Learned estimates of DFT results for possibly hypothetical materials:

Be5Ge2Hf3N10 (P-4m2, #115), temperature: 300
functional: ML-DFT-r2SCAN
isotope-pure κph at T = 300 K, averaged over directions (BTE, r2SCAN): 20 W/mK

ZnInAlO4 (Cmcm, #63), magnesium on the aluminum site, in the growth that favours it most
functional: ML-r²SCAN with HSE06 band edges
remark: further charges may be stable
defect formation energy at mid-gap: 1.0 eV

YScMgPd2 (I-4m2, #119)
functional: ML-DFT-r2SCAN
shear modulus of elasticity: 18 GPa

Ti–Si–Te glass (19 at.% Ti, 44 at.% Si and 37 at.% Te)
functional: ML-DFT-r2SCAN
remark: a learned potential made the glass
static relative permittivity εr: 16

Zn0.49Ga0.25Mg0.2Si0.06Ox glass
functional: ML-r²SCAN+rVV10
remark: a learned potential made the glass
elastic modulus (E): 98 GPa

Ag(001) in contact with LiTaO3(10−10) (lithium niobate type)
functional: ML-r²SCAN+rVV10 with HSE06 band edges
ΦBn: 1.4 eV

TaNiAl (F-43m)
functional: ML-DFT-r2SCAN
B0: 175 GPa

monolayer PbI2 in contact with Pb(100)
functional: ML-r²SCAN+rVV10
unrelaxed separation energy per unit area: 0.2 J m⁻²

Pm-3m SmRh(100) on Ia-3d Y3Al5O12(100), fit 3
functional: ML-r²SCAN+rVV10 with HSE06 band edges
remark: this method failed a lab check; 4f levels left out
ΦBn: 1.6 eV

Ga9Sb2As5Se3 (Cc, #9)
functional: ML-r²SCAN+rVV10
hole mass: 0.4 m_0

KRb7Mg3Cl14 (C2/m, #12)
functional: ML-r²SCAN+rVV10
CBM effective mass: 0.4 m_0

kesterite Cu2ZnGeTe4(001) covered by tetragonal MoSi2(001)
functional: ML-r²SCAN+rVV10 with HSE06 band edges
remark: this method failed a lab check
ΦBn: 0.1 eV